Crystal & Symmetry & Case & Functional & Remark & Result \\
\hline
MgAl₂O₄(100) grown on trigonal La₂O₃(0001) & - & - & ML-r2SCAN+rVV10 & this method failed a lab check & work of separation (WoS) 2.32 J m⁻² \\
MnRuGa(303̄2) slab & P6̄2m, No. 189 & - & ML-DFT-r2SCAN & - & vacuum work function 4.41 eV \\
Fe₁₁O₁₅N & P1, No. 1 & nitrogen-on-iron antisite defect (N_Fe) & ML-DFT-HSE06 & further charges may be stable & trap level Et − Ev (+1/0) 0.71 eV \\
MgS & P6₃mc, No. 186 & substitutional manganese impurity at the magnesium site (Mn_Mg) & ML-DFT-HSE06 & further charges may be stable & trap level Et − Ev (+1/0) 0.36 eV \\
LuSc₃O₆(111) slab & Ia3̄, No. 206 & from the bulk band edges & ML-DFT-HSE06 & - & valence band maximum below the vacuum level 7.25 eV \\
interface between YGa₆ and Ge(111) & - & - & ML-r2SCAN with HSE06 band edges & this method failed a lab check & electron Schottky barrier 0.41 eV \\
amorphous Sb₁₃Sn₄Se₈₃ & - & - & ML-r2SCAN+rVV10 & a learned potential made the glass & E 15.1 GPa \\
LiAg₃HfS₄ & P4̄3m, No. 215 & - & ML-DFT-r2SCAN & - & incompressibility 38.8 GPa \\